Surrogate-model predictions

Crystal	Functional	Remark	Work of separation [J m⁻²]
Ru(0001) on Ti-ended Ti2AlC(0001) (211 MAX structure)	surrogate r2SCAN+rVV10	this method has passed no lab check, and failed one on pairs that react	5.64
fcc Cu(110)/tetragonal AgInSe2(101) junction	surrogate r2SCAN+rVV10	this method failed a lab check: work of separation	1.62